# Machine-learning estimates for known or invented materials (not first-principles results)

## YSrPt (P3m1)
ML-r2SCAN+rVV10 results
permittivity at 633 nm (ε2): 11